Calculated results with some random noise added

α-Al2O3, substitutional Ca on the Al site in the first coordination shell of a single C atom replacing O; approximate HSE06 (remark: C_O–Ca_Al(+5) may not be converged; C_O(+6) may not be converged); pair binding energy at total charge +5 4.92 eV
zinc-blende GaAs, nearest-neighbour configuration of substitutional Si on the Ga site and a single C atom replacing As; approximate HSE06; stabilization energy of the pair in C_As(-1) + Si_Ga(+1) → C_As–Si_Ga(0) 0.3 eV
SiC (space group F-43m), migration of interstitial platinum, 3C, charge +2; approximate r2SCAN; migration barrier (in all three dimensions) 2.8 eV
wurtzite GaN, one Cd atom in place of a host Ga atom next to substitutional Ca on the Ga site; approximate HSE06; ε(-1/-2) − E_V 0.71 eV